Values estimated by a neural network for possibly hypothetical materials

Calculations on an InGaN (18.75% In)/In0.0625Al0.1875Ga0.75N heterostructure, (0001) orientation, at the in-plane lattice constant of GaN with ML-HSE06 + spin-orbit coupling (remark: this method failed a lab check) yield a hole barrier from the first layer into the second of 0.28 eV.
Calculations on a CdSSe (56.25% Se)/InAsP (31.25% P) heterostructure, (001) orientation, at the in-plane lattice constant of InP with ML-HSE06 + spin-orbit coupling (remark: this method failed a lab check) yield a hole barrier from the first layer into the second of -0.92 eV.
Calculations on an In0.9375Ga0.0625As0.5625Sb0.4375/InP heterostructure, (001) orientation, at the in-plane lattice constant of AlSb with ML-HSE06 + spin-orbit coupling (remark: this method failed a lab check) yield a hole barrier from the first layer into the second of 0.56 eV.
With ML-HSE06 + spin-orbit coupling, we obtain for an In0.3125Ga0.6875As0.5P0.5/In0.6875Al0.125Ga0.1875As heterostructure, (110) orientation, at the in-plane lattice constant of AlAs0.875Sb0.125 (remark: this method failed a lab check) a hole barrier from the first layer into the second of -0.33 eV.
Calculations on Si0.25Ge0.75/InP on Si0.5Ge0.5(001) with ML-HSE06 + spin-orbit coupling (remark: this method failed a lab check) yield a hole barrier from the first layer into the second of 0.55 eV.
Calculations on an AlGaAs (87.5% Al)/ZnS heterostructure, (001) orientation, at the in-plane lattice constant of GaAs with ML-HSE06 + spin-orbit coupling (remark: this method failed a lab check) yield a hole barrier from the first layer into the second of 0.99 eV.
With ML-HSE06 + spin-orbit coupling, we obtain for In0.3125Al0.6875P/AlAs0.9375P0.0625 on Al0.4375Ga0.5625As(110) (remark: this method failed a lab check) a hole barrier from the first layer into the second of -0.23 eV.
With ML-HSE06 + spin-orbit coupling, we obtain for an Al0.0625Ga0.9375As0.4375Sb0.5625/GaAs heterostructure, (001) orientation, at the in-plane lattice constant of AlAs (remark: this method failed a lab check) a hole barrier from the first layer into the second of 0.68 eV.
With ML-HSE06 + spin-orbit coupling, we obtain for a SiGe (71.875% Ge)/InAsSb (6.25% Sb) heterostructure, (001) orientation, at the in-plane lattice constant of Si (remark: this method failed a lab check) a hole barrier from the first layer into the second of -0.16 eV.
With ML-HSE06 + spin-orbit coupling, we obtain for InAs/Al0.375Ga0.625Sb on ZnTe(110) (remark: this method failed a lab check) a hole barrier from the first layer into the second of -0.51 eV.
With ML-HSE06 + spin-orbit coupling, we obtain for a CdSe/In0.125Al0.875As0.1875Sb0.8125 heterostructure, (001) orientation, at the in-plane lattice constant of In0.5625Al0.4375Sb (remark: this method failed a lab check) a hole barrier from the first layer into the second of -0.96 eV.
Calculations on an In0.5Al0.125Ga0.375As/Cd0.875Mg0.125Se0.25Te0.75 heterostructure, (001) orientation, at the in-plane lattice constant of GaAs with ML-HSE06 + spin-orbit coupling (remark: this method failed a lab check) yield a hole barrier from the first layer into the second of -0.17 eV.